Estimates, from a fitted model

Columns: ML-estimated second-order elastic constant C12 [GPa]; ML-estimated shear modulus G [GPa]; ML-estimated incompressibility [gigapascals]
Cr1 Rh3 | 171 140 232
ordered In$_{0.8}$Ga$_{0.2}$Sb$_{0.8}$As$_{0.2}$ | 35.8 25 52
Ho2 Mn1 Na2 S1 Te4 | 23.5 17 34.0
Al0.8Co6.32V0.748Nb0.132 | 149 80 188
Rb2Al3S2F19 | 11.5 16 20.3
Cr1 N2 | 165 250 332
Al$_{0.8}$Co$_{5.8144}$Sb$_{0.5056}$W$_{0.88}$ (Pm-3m, No. 221) | 164 90 208
Gd2 Mn2 O7 | 119 100 203
Si3 Zr1 | 72 100 126
Cu1 In1 | 68 33 81
GdNi10V2 | 127 80 180
Fe$_{0.9504}$In$_{0.0396}$O | 124 51 156
Ba2Zr2Mo5O21 | 51 25 46.6
C5 Ge2 Ti6 | 104 140 197
YCo2B2C | 144 80 192
Li2MgSb2O7 (P42/mnm) | 84 74 123
Mg$_{0.6}$Ni$_{0.4}$O | 106 110 168
IrBr | 34.8 16 36.9
Pd0.33Al0.67 | 91 43 123
Al2 Ge3 Ni3 O12 | 135 90 192
Ge2 V1 | 49.6 110 135
F$_{2}$ | 3.57 3.5 4.01
Ag2C | 70 33 102
Al9 Co3 Er1 Gd2 | 44.4 70 98